Surrogate-model predictions

m-hafnium(IV) oxide, Be<sub>Hf</sub>–Ag<sub>Hf</sub> by ML-HSE -> binding energy of the complex for (Ag<sub>Hf</sub>-Be<sub>Hf</sub>)[+] formed from Ag<sub>Hf</sub>[0] + Be<sub>Hf</sub>[+] (positive if bound) 1.28 eV
alpha-quartz silicon(IV) oxide, C<sub>i</sub>–C<sub>Si</sub> by ML-HSE -> binding energy of the complex for (C<sub>Si</sub>-C<sub>i</sub>)[-] formed from C<sub>Si</sub>[0] + C<sub>i</sub>[-] (positive if bound) 2.03 eV
ZB gallium monoarsenide, Cr<sub>i</sub>–Sr<sub>Ga</sub> by ML-estimated HSE -> binding energy of the complex for Fermi level at the valence band maximum (positive if bound) 0.82 eV
α-aluminum(III) oxide (R-3c), P<sub>Al</sub>–Ga<sub>Al</sub> by estimated HSE -> binding energy of the complex for (Ga<sub>Al</sub>-P<sub>Al</sub>)[0] formed from Ga<sub>Al</sub>[0] + P<sub>Al</sub>[0] (positive if bound) 0.13 eV
B4 zinc monoxide, Sn<sub>Zn</sub>–Ga<sub>O</sub> by estimated HSE -> binding energy of the complex for (Ga<sub>O</sub>-Sn<sub>Zn</sub>)[+] formed from Ga<sub>O</sub>[-] + Sn<sub>Zn</sub>[2+] (positive if bound) 1.88 eV
orthorhombic disilicon dinitride oxide (Cmc2<sub>1</sub>), C<sub>i</sub>–Ge<sub>Si</sub> by ML-estimated HSE -> binding energy of the complex for (Ge<sub>Si</sub>-C<sub>i</sub>)[0] formed from Ge<sub>Si</sub>[0] + C<sub>i</sub>[0] (positive if bound) 0.38 eV
wurtzite beryllium monoxide (P6<sub>3</sub>mc), N<sub>O</sub>–Cu<sub>Be</sub> by ML-HSE -> binding energy of the complex for (Cu<sub>Be</sub>-N<sub>O</sub>)[0] formed from Cu<sub>Be</sub>[0] + N<sub>O</sub>[0] (positive if bound) 1.04 eV
monoclinic hafnium zirconate (Pc), Si<sub>Hf</sub>–P<sub>Hf</sub>, alloy in an ordered configuration by ML-predicted HSE -> binding energy of the complex for (P<sub>Hf</sub>-Si<sub>Hf</sub>)[3-] formed from P<sub>Hf</sub>[-] + Si<sub>Hf</sub>[2-] (positive if bound) 0.65 eV